crystal  functional  work of separation without relaxation [J/m^2]
monolayer GeSe on HfTe2  ML-r2SCAN+rVV10  0.31
monolayer WSi2N4 on TaN(110)  ML-r2SCAN+rVV10  1.11
ML GaSe/Ta<sub>2</sub>Se interface  ML-r2SCAN+rVV10  0.28
monolayer BiOBr on PtTe2  ML-r2SCAN+rVV10  0.22
ML SnS/Ta<sub>2</sub>Se interface  ML-r2SCAN+rVV10  0.34
monolayer TiS3 on Co(0001)  ML-r2SCAN+rVV10  2.47
monolayer WSSe (Se side down) on NbSe2  ML-r2SCAN+rVV10  0.32
ML WSi<sub>2</sub>N<sub>4</sub>/PdBi<sub>2</sub> interface  ML-r2SCAN+rVV10  0.31
ML SnO/NiSi<sub>2</sub>(110) interface  ML-r2SCAN+rVV10  0.92
ML HfSe<sub>2</sub>/Cr(110) interface  ML-r2SCAN+rVV10  1.88
ML GeS/MoSi<sub>2</sub>(110) interface  ML-r2SCAN+rVV10  1.44
ML MoS<sub>2</sub>/AuIn<sub>2</sub>(111) interface  ML-r2SCAN+rVV10  0.47
ML MoSSe (S side down)/NbS<sub>2</sub> interface  ML-r2SCAN+rVV10  0.34
ML MoSSe (S side down)/PtTe interface  ML-r2SCAN+rVV10  0.34
monolayer WSe2 on Ag(110)  ML-r2SCAN+rVV10  0.69
monolayer GaSe on Cu3Au(111)  ML-r2SCAN+rVV10  0.56
ML MoSi<sub>2</sub>N<sub>4</sub>/Td-WTe<sub>2</sub> interface  ML-r2SCAN+rVV10  0.26
ML PdS<sub>2</sub>/Sb(01-12) interface  ML-r2SCAN+rVV10  0.36
ML SnSe/TiSe<sub>2</sub> interface  ML-r2SCAN+rVV10  0.38
ML SnSe/Ca<sub>2</sub>N interface  ML-r2SCAN+rVV10  2.29
monolayer BiOCl on Bi(0001)  ML-r2SCAN+rVV10  0.26
ML ZrSe<sub>3</sub>/Al(111) interface  ML-r2SCAN+rVV10  0.98
monolayer WSSe (S side down) on Ag(110)  ML-r2SCAN+rVV10  0.73
ML MoSe<sub>2</sub>/Mg(0001) interface  ML-r2SCAN+rVV10  0.50